Estimates for ideal, clean interfaces

With ML-r²SCAN+rVV10, we obtain for the Ti2GaN (0001)/LaZn5 (0001) interface a work of separation (WoS) of 3.9 J m⁻².
Calculations on Pd(001) on LaGaO3(010) (orthorhombic perovskite structure) with ML-r²SCAN+rVV10 (remark: this method failed a lab check: a work of adhesion's change between two substrates) yield an interfacial cleavage energy of 2 J m⁻².
Calculations on the Si (100)/AlInP2 (001) [zincblende (100)] interface with ML-r²SCAN+rVV10 yield a work of separation (WoS) of 1.5 J m⁻².
Calculations on Im-3m V(110) on C2/m MgV2O6(001) with ML-r²SCAN+rVV10 (remark: this method failed a lab check: work of separation) yield a work of separation (WoS) of 3.3 J m⁻².
Calculations on the Ag2BaSnS4 (010)/GaP (111)A interface with ML-r²SCAN+rVV10 yield a work of separation (WoS) of 1 J m⁻².
With ML-r²SCAN+rVV10, we obtain for the NdAlO3 (0001)/ScNbO4 (010) interface a work of separation (WoS) of 1.8 J m⁻².
Calculations on the Ba3SiO5 (001)/La2Sn2O7 (100) interface with ML-r²SCAN+rVV10 yield a work of separation (WoS) of 2.4 J m⁻².
Calculations on the Ca2Nb2O7 (110)/YAlO3 (001) interface with ML-r²SCAN+rVV10 yield a work of separation (WoS) of 0.9 J m⁻².
With ML-r²SCAN+rVV10, we obtain for Cu(001) on PdCoO2(01−12) (delafossite structure) (remark: this method has passed no lab check, and failed one on pairs that react) an interfacial cleavage energy of 2.3 J m⁻².
Calculations on the VN (100)/PdCu3 (110) interface with ML-r²SCAN+rVV10 yield a work of separation (WoS) of 2 J m⁻².
Calculations on the TaB (001)/Y2BiO2 (103) interface with ML-r²SCAN+rVV10 yield a work of separation (WoS) of 2 J m⁻².
With ML-r²SCAN+rVV10, we obtain for the Xe (100)/RbSmS2 (0001) interface a work of separation (WoS) of 0.1 J m⁻².
Calculations on the CdO (100)/SiO2 (100) [P4_12_12] interface with ML-r²SCAN+rVV10 yield a work of separation (WoS) of 2 J m⁻².
Calculations on the KMgH3 (110)/cubic SrZrO3 (110) interface with ML-r²SCAN+rVV10 yield a work of separation (WoS) of 2 J m⁻².
Calculations on the TaN (11-20) [P-6m2]/TiSi (110) interface with ML-r²SCAN+rVV10 yield a work of separation (WoS) of 3.3 J m⁻².
Calculations on the PrCd (111)/TiAl (110) interface with ML-r²SCAN+rVV10 yield a work of separation (WoS) of 2.1 J m⁻².